Machine-learning estimates, not calculations

When cubic PbS(100) grown on orthorhombic Sr₃As₄(110) is calculated with surrogate r2SCAN+rVV10, the work of separation is 0.72 J/m². We ran surrogate r2SCAN+rVV10 on Al(111) bonded to Re-terminated rhenium diboride-structured ReB₂(0001) (remark: this method has passed no lab check, and failed one on pairs that react) and found that its work of separation is 4.78 J/m². We ran surrogate r2SCAN+rVV10 on orthorhombic Ti₃B₄(001) grown on hexagonal Ti₅Si₃(10-11) and found that its work of separation is 3.71 J/m². We ran surrogate r2SCAN+rVV10 on Fm-3m Au(111) on C2/c Ba2ZnO3(001) (remark: this method failed a lab check: work of separation) and found that its work of separation is 0.93 J/m².